Estimates, from a fitted model

Columns: ML-estimated volume per atom [Å³]; ML-estimated ΔH_f [eV/atom]
UH13Cu2Cl2BrO12: 11.1 -1.2
U6AgSbS16O6F30: 18.7 -2.2
NpH6Ni2Se2NO8 (space group P21/c, #14): 11.3 -1.2
KUHS0.9Te0.1O7: 14.8 -2.2
Th3Ge13Ru4: 18.5 -0.51
NdPo (space group Fm-3m, #225): 33 -1.5
AcSm7Dy4: 33 -0.05
K6U5P2O23: 16.7 -3.0
Rb2ThTi3O9: 13.3 -3.3
NpTa2Au2: 19.4 -0.27
Np0.2Pa0.8Os2Si2: 16.6 -0.66
Ti0.02U1.98Ni21B6: 10.4 -0.29
K4Ac3CdBr15: 34 -2.1
Pu5Nb3: 22 -0.07
PuIn2: 25 -0.49
Al4U0.9Sc0.1: 18.8 -0.27
ThSe2I2: 35 -1.3
Dy2PuHg2: 26 -0.47
Cs2U2TeO10: 18.9 -2.6
PuCo: 17.1 -0.24
Yb0.15U1.85B2Os: 14.5 -0.48
Th2PAuO8: 14.5 -2.9
Np0.25Sb0.75Br5: 35 -0.66
USiTe: 24 -0.77